Compound	Symmetry	Case	Method	Remark	Result
thallium bismuth oxide Tl<sub>5</sub>Bi<sub>3</sub>O	I4/mcm	(100) slab	ML-r2SCAN+rVV10	-	surface energy γ 0.40 J/m^2
Zr2O2(VO4)(V2O7)	P-1	-	ML-r2SCAN+U	-	hole effective mass 8.9 mₑ
a-(La<sub>2</sub>O<sub>3</sub>)<sub>0.56</sub>(Al<sub>2</sub>O<sub>3</sub>)<sub>0.44</sub>	-	-	ML-r2SCAN	a learned potential made the glass	energy of formation per atom -3.41 eV atom⁻¹
amorphous Y86Si14 oxide	-	-	ML-r2SCAN	a learned potential made the glass	total dielectric constant (electronic + ionic) 16.7
CAsO<sub>4</sub>	P2<sub>1</sub>/c	-	ML-r2SCAN	-	ε<sub>elec</sub> from r2SCAN 2.80
intermetallic Sc<sub>2</sub>PdPb(100) slab	P2<sub>1</sub>/m	-	ML-r2SCAN	-	ΔE<sub>ads</sub>(CO) at the r²SCAN level -1.71 eV
LaSbO<sub>4</sub>	C2/c	-	ML-r2SCAN	without LO-TO splitting	ω<sub>max</sub>(Γ) 719 cm^-1
ZnPa4Ti11C17	P4mm	-	ML-r2SCAN	-	compression modulus 224 GPa
monolayer MoSSe (S side down) on NbS2	-	-	ML-r2SCAN+rVV10 with HSE06 band edges	this method failed a lab check	electron Schottky barrier 1.55 eV
cubic cobalt monosilicide (110)/cubic zirconia(111) interface	-	-	ML-r2SCAN+rVV10	this method failed a lab check	work of separation 1.08 J/m^2
bcc niobium(110)/cubic indium phosphide (110) interface	-	-	ML-r2SCAN+rVV10	this method failed a lab check	work of separation 2.80 J/m^2
Al(001) on C(001) (diamond structure)	-	-	ML-r2SCAN+rVV10 with HSE06 band edges	-	electron Schottky barrier 4.37 eV
La<sub>4</sub>N<sub>2</sub>Se<sub>3</sub>	C2/m	temperature: 300	ML-r2SCAN	-	directionally averaged lattice thermal conductivity κ<sub>l</sub> at 300 K for a monoisotopic composition (Peierls–Boltzmann equation, r2SCAN) 3.6 W/(m K)
amorphous silica covered by MgPt	-	-	ML-r2SCAN	a learned potential made the glass	W<sub>sep</sub> (unrelaxed) 1.25 J/m^2
amorphous Fe75B14Ni11	-	-	ML-r2SCAN	a learned potential made the glass; the modulus is about 15% above a fully relaxed glass's	tensile modulus 158 GPa
gallium phosphide/gallium arsenide, strained to GaAs (001)	-	-	ML-HSE06+SOC	this method failed a lab check	barrier height for holes going from GaP to GaAs -0.28 eV
HfZn3	I4/mmm	-	ML-PBEsol+SOC	-	room-temperature resistivity 18.4 micro-ohm cm
C10H17N3O5	P-1	-	ML-r2SCAN+rVV10	-	electron effective mass 9.0 mₑ
NaAuSbAs	Pna21	temperature: 300	ML-r2SCAN	-	directionally averaged lattice thermal conductivity κ<sub>l</sub> at 300 K for a monoisotopic composition (Peierls–Boltzmann equation, r2SCAN) 0.68 W/(m K)
Ba3La4O9	R-3m	(02-21) surface, from the bulk band edges	ML-r2SCAN	-	ionization potential 3.74 eV
MgSO<sub>4</sub>	Cmcm	F interstitial defect, optimal growth conditions for forming the defect	ML-r2SCAN with HSE06 band edges	further charges may be stable	defect formation enthalpy with the Fermi energy at midgap 2.18 eV
silver lanthanum oxide AgLaO<sub>2</sub>	R-3m	-	ML-r2SCAN, averaged at 300 K, over all directions	-	mean hole effective mass m<sub>h</sub>* 2.47 mₑ
P-43m Cu3NbSe4(110) on P-4m2 AlGaAs2(112) [zincblende (110)]	-	-	ML-r2SCAN+rVV10 with HSE06 band edges	-	barrier height for holes going from Cu<sub>3</sub>NbSe<sub>4</sub> to AlGaAs<sub>2</sub> -0.31 eV
Sc<sub>2</sub>B<sub>6</sub>Os<sub>5</sub>Ru<sub>5</sub>	I-4	-	ML-r2SCAN	-	estimated band-gap energy 0.00 eV
intermetallic NaTa<sub>9</sub>Bi<sub>2</sub>(110) slab	P4/mmm	-	ML-r2SCAN	-	surface energy γ 1.23 J/m^2
mercury cadmium telluride HgCd<sub>2</sub>Te<sub>3</sub>	Cc	neutral vacant Te site, Te-rich chemical potentials	ML-r2SCAN	-	E<sub>form</sub> 1.92 eV
amorphous silica covered by strontium	-	-	ML-r2SCAN	a learned potential made the glass; this method failed a lab check	EWF 2.86 eV
Sm(HCS<sub>2</sub>)<sub>3</sub>	R3m	-	ML-HSE06	4f levels left out	estimated band-gap energy 3.40 eV
amorphous hafnium oxide covered by Os<sub>3</sub>Mg	-	-	ML-r2SCAN	a learned potential made the glass	W<sub>sep</sub> (unrelaxed) 2.73 J/m^2
intermetallic Sc<sub>6</sub>RuBi<sub>2</sub>	P-62m	-	ML-r2SCAN	-	plasma frequency 1.76 eV
Cs5GeO3(NH)(NH2)	C2/m	-	ML-r2SCAN	-	ε<sub>elec</sub> from r2SCAN 3.10
cobalt iridium boride Co<sub>20</sub>Ir<sub>3</sub>B<sub>6</sub>	Fm-3m	-	ML-r2SCAN	-	orientation-averaged linear expansion coefficient α(300 K) 11.0 ×10⁻⁶ K⁻¹